Estimates from a network trained on simulations for real and hypothetical materials.

Al₂I₃P (I-42d), Se_I defect | an ML model of the study of a defect (r²SCAN, against HSE06's band edges) (remark: further charges may be stable) | defect's formation energy in mid-gap, under the growth that favours it 0.59 eV